Estimates, from a fitted model

Table. ML-estimated Debye temperature [kelvin].
cubic Ir0.819Pd0.091Se2 [Pa-3] 231
LuRuB 317
Ba2YS0.75Cu2.25O6.85 317
Re7Pt3 420
TbOs2AsC 299
BaRhSb 200
Pr0.1Ca0.9 210
Cr1.21Te1.92B0.08 [P-3] 198
CaCr2P2 385
Ga3GeB5H11 286
Mg0.95Cd0.05Te2 224
K2Mn3S4 253
GaGeIr 297
Ca0.99Eu0.01Co1.86As2 273
Ru3Si 431
Zr2Al0.1Sn0.9C 422
LuTa6Sn6 307
ReC3 756
Mg3Sb0.4975Ag0.0149Tl1.4776Te0.01 208
NiGe13 325
Pt0.0425Ni0.8075V2Se4 268
CaAs4Pd6Ru2 248
Cd8In3Ag3S14 208
tetragonal PdIn3 [P4_2/mnm] 215